Within ML-r2SCAN, Zr5IrSb3 (space group P6_3/mcm) is found to have a modulus of elasticity in shear of 56 GPa.
Within ML-r2SCAN+rVV10, RhAsS4 (space group C2/m) is found to have a modulus of elasticity in shear of 31.8 GPa.
Gd2OTe2 (space group P2_1/c) was studied in ML-r2SCAN, where its modulus of elasticity in shear equals 29.3 GPa.
YFe5Sn (space group P4/nmm) was studied in ML-r2SCAN, where its modulus of elasticity in shear equals 41.9 GPa.